Machine-learning estimates, not calculations

formula; system; method; binding energy (positive if they attract) (N_C(+1) + Cu_i(-1) → N_C–Cu_i(0)) [eV]
4H-SiC; complex of N at the C position and the Cu interstitial; ML-estimated HSE06; 1.1